- melt-quenched amorphous titanium indium oxynitride (In/(Ti+In) = 0.36, N/(N+O) = 0.12): ML-r2SCAN+rVV10 (remark: a learned potential made the glass) Young's modulus E 122 GPa
- melt-quenched amorphous Se₀.₆₈S₀.₁₆Ga₀.₁₁As₀.₀₅: ML-r2SCAN+D3 (remark: a learned potential made the glass) formation energy per atom (ΔEf) -0.09 eV atom⁻¹